Machine-learning estimates, not calculations

I4₁/amd ThCl₄(101)/P2₁2₁2₁ BaSiO₃(001) / ML-estimated r2SCAN+rVV10 / work of separation per unit area 0.52 J/m2
Immm Nb₃B₄(001)/Pnma TlF₃(101) / ML-estimated r2SCAN+rVV10 (remark: this method failed a lab check: work of separation) / work of separation per unit area 6.44 J/m2
P6₂22 NbGe₂(10-10)/Fm-3m CaO(100) / ML-estimated r2SCAN+rVV10 (remark: this method failed a lab check: work of separation) / work of separation per unit area 1.34 J/m2
P6₃/mmc Lu(0001)/Cmcm ZrTe₅(010) / ML-estimated r2SCAN+rVV10 / work of separation per unit area 1.86 J/m2
Pnma ZrPtGe(001)/Im-3m Fe(110) / ML-estimated r2SCAN+rVV10 / work of separation per unit area 3.73 J/m2
Fm-3m LiH(100)/Fm-3m Rb₂S(111) / ML-estimated r2SCAN+rVV10 / work of separation per unit area 0.22 J/m2
P4/mmm PdHg(110) on C2/m Y2Si2O7(010) / ML-estimated r2SCAN+rVV10 (remark: this method failed a lab check: work of separation) / work of separation per unit area 0.74 J/m2
Pnma IrGe(001)/Fd-3m Co₃O₄(100) / ML-estimated r2SCAN+rVV10 (remark: this method failed a lab check: work of separation) / work of separation per unit area 2.68 J/m2